Estimates, from a fitted model

Working with yttrium monofluoride (YF)? Remember its ML-estimated electrical resistivity is 80 μΩ cm.